Output of a DFT surrogate for known or invented materials:

Crystal, Space group, Functional, Average volume per atom [A^3/atom]
La₆C₂O₃N, "C2/m, #12", ML-DFT-r2SCAN, 18.8
KCuPuTe₃, "Cmcm, #63", ML-r²SCAN+rVV10, 31.4